1. Al0.59Mg0.33Ti0.08Ox glass: an ML model of a learned potential specific mass 3.0 g/cc
2. amorphous Ge86Sc14 oxynitride with 35% N: an ML model of a learned potential specific mass 3.9 g/cc